| Crystal | Symmetry | Functional | net magnetization [μB/atom] |
|---|---|---|---|
| CsGaSi7Te12 | P1 | ML-GGA-PBEsol | 0.000 |